monoclinic Bi$_{12}$CoTi$_{12}$Sc$_{3}$O$_{48}$ [P2$_{1}$/c] by ML-r2SCAN+SOC -> magnitude of the valence-band spin splitting 0.00 meV